These calculated values have been blurred a little, so none is exact.

The approximate HSE06 prediction for the energy barrier for three-dimensional migration of vacancy-mediated Si diffusion on the Zn sublattice in ZnTe (zinc telluride) (F-43m, zinc-blende, neutral charge state) is 2.2 eV.
The entry for interstitial Ag (Ag_i) diffusion in AlAs (aluminum arsenide) (F-43m, zinc-blende, 1+ charge state) records the approximate HSE06 energy barrier for three-dimensional migration as about 0.12 eV.
Density functional theory with approximate HSE06 puts the migration barrier along [0 0 1] for interstitial Zr (Zr_i) diffusion in TiO2 (titanium dioxide) (P42/mnm, rutile, 4+ charge state) (remark: In r2SCAN a form with the displaced host atom further from the guest, or the host further rearranged, lies up to 0.5 eV below the lowest compact form) at about 0.97 eV.
In the approximate r2SCAN description of interstitial Cr (Cr_i) diffusion in SiC (silicon carbide) (P63mc, 4H, neutral charge state) (remark: At the highest saddle the closed shell isn't the lowest electronic state; If the spin changes on the way, to 2 unpaired electrons, the barrier in r2SCAN in the smaller cell could be as low as 3.01 eV; If the spin changes on the way, to 4 unpaired electrons, the barrier in r2SCAN could be as low as 2.60 eV; If the spin changes on the way, to 4 unpaired electrons, the barrier in HSE06 could be as low as 2.50 eV), the migration barrier in the (0 0 1) plane is 3.00 eV.
Density functional theory with approximate HSE06 puts the migration barrier in the (0 0 1) plane for interstitial Co (Co_i) diffusion in GaN (gallium nitride) (P63mc, wurtzite, 1+ charge state, unpaired electrons: 2) at 1.02 eV.
In the approximate r2SCAN description of N migration by the vacancy mechanism in ZrO2 (P21/c, monoclinic, on O's site, paired with a vacancy of O, charge -1), the migration barrier along [0 1 0] is 2.35 eV.
The short answer is that the approximate HSE06 energy barrier for three-dimensional migration for Bi migration by the vacancy mechanism in Si (Fd-3m, diamond-cubic, on Si's site, paired with a vacancy of Si, charge +1) (remark: r2SCAN's barrier changed by -0.30 eV from the smaller supercell to the larger, so it may not be converged in the cell's size; In r2SCAN, at the lowest form, the triplet lies only +0.11 eV from the closed shell before it relaxes, and it has a path only in the smaller cell) is 1.8 eV.
With exchange and correlation described by approximate HSE06, the migration barrier along [0 0 1] for interstitial C (C_i) diffusion in HfSiO4 (hafnium silicate) (I41/amd, zircon-type, 4+ charge state) is 1.84 eV.
